Approximate values: calculated results with some random noise added.

In the case of a nitrogen dopant on an oxygen site neighboring a carbon dopant on an oxygen site in m-ZrO2 (remark: a level of C_O–N_O may be missing), the metastable (0/+) level relative to the valence band maximum from approximate r2SCAN meta-GGA is 3.29 eV.
We consider interstitial iron (Fe_i) diffusion in bixbyite Y2O3 (neutral, unpaired electrons: 2), for which the approximate HSE06 hybrid DFT migration barrier in all three dimensions is 0.6 eV.
We consider interstitial hafnium (Hf_i) diffusion in hexagonal La2O3 (+2 charge state, unpaired electrons: 2) (remark: The lowest form's or the saddle's largest moves, in the smaller cell and then in HSE06, add up to over 0.8 Å, so HSE06's value is less sure), for which the approximate r2SCAN meta-GGA migration barrier within the (0 0 1) plane is about 1.67 eV.
Within approximate r2SCAN meta-GGA, the minimum computed energy of the pair at 4.52 Å relative to the pair at its shortest separation (total charge -1) for a zinc dopant on a gallium site neighboring a nitrogen dopant on a phosphorus site in 3C-GaP comes to 0.16 eV.
Method: approximate r2SCAN meta-GGA; property: ΔE_seg per defect; structure: a Σ9(221) grain boundary in Rh with Cl for its roomy atom and Cl for its tight atom; value: -1.3 eV.
Modelling H migration by the interstitial mechanism in Sc2O3 (Ia-3, bixbyite, charge -1) with approximate HSE06 hybrid DFT, one finds that the migration barrier in all three dimensions is about 1.61 eV.
Q: What is the approximate r2SCAN meta-GGA free energy of solute segregation to grain boundaries for O-doped Ti at 700 K? A: about 0.09 eV.
For the B dopant occupying void site 2, surrounded by 1 Ti and 2 Si atoms, in the film of amorphous-Ti0.50Si0.50-on-Si contact sample 4, we find the approximate HSE06 (Ansatz, unrelaxed) bulk-to-site segregation energy to be 0.95 eV.
The energy per unit area to separate the interface into unrelaxed slabs obtained with approximate r²SCAN+rVV10 for ML PdS2/PtTe2 is about 0.1 J/m^2.
For the minimum segregation energy for Cr-doped Ti at 450 K, the approximate r2SCAN meta-GGA value is about -0.1 eV.
For reference, the approximate r²SCAN with HSE06 band edges n-type Schottky barrier height for β-Ga2O3 (100) contacted by IrSn (remark: this method failed its lab check) is 0.7 eV.
Density functional theory with approximate HSE06 hybrid DFT puts the (0/+) level's depth below the conduction band minimum for Sr on Hf's site next to Y on Hf's site in HfO2 (Pca21) (remark: the host may rearrange around Sr_Hf–Y_Hf(+1)) at about 5.08 eV.
For R3m BaTiO3 (11-20) grown on P-4m2 Si3Ge (112) [diamond structure (110)], approximate r²SCAN+rVV10 with HSE06 band edges gives the valence band offset of BaTiO3 with respect to Si3Ge as -3.96 eV.
With exchange and correlation described by approximate r²SCAN+rVV10, the work of interfacial separation per unit area for NiAl (110) on top of CaWO4 (112) (remark: this method failed its lab check) is about 0.88 J/m^2.
We consider a zirconium dopant on an aluminum site neighboring a germanium dopant on an aluminum site in sapphire (Al2O3), for which the approximate HSE06 hybrid DFT binding energy of the complex (neutral defects, positive = bound) is 2.92 eV.
The short answer is that the approximate HSE06 + SOC valence band offset of GaAs with respect to In0.625Ga0.375As0.125P0.875 for the junction between GaAs and In0.625Ga0.375As0.125P0.875, strained to GaAs (001) is about 0.20 eV.
[approximate r2SCAN meta-GGA] The metastable (3-/2-) level relative to the valence band maximum for copper in an interstitial position neighboring a barium dopant on a hafnium site in monoclinic HfO2 is about 3.76 eV.
